Estimates from a network trained on simulations (not calculations).

With ML-r²SCAN, we obtain for AuCaSrBa2 (No. 123) a Debye temperature of 135 K. With ML-r²SCAN, we obtain for BeAs2 (No. 92) (absolute temperature 300 K) a lattice thermal conductivity (c) of 33 W/(m K). With ML-r²SCAN, we obtain for Al2BaGe2O8 (No. 15) a longitudinal sound speed of 5.3 km/s. Calculations on PtAgRbF6 (No. 149) with ML-r²SCAN yield an isochoric specific heat at 298 K of 0.39 J/(g K). Calculations on BaWOF4 (R3) with ML-r2SCAN+U yield an elastic constant (C13) of 37 GPa. Calculations on Ga2MgC2 (No. 164) with ML-HSEsol yield a volume of 12 Å³ per atom. With ML-r²SCAN, we obtain for In7Ga2Ge4Bi2Sb2F7 (No. 65) a reflectance (550 nm) of 46 %. Calculations on Sn2Fe3Nb7S9 (No. 2) with ML-r2SCAN+rVV10 yield an interband ε2 (0.75 eV) of 17.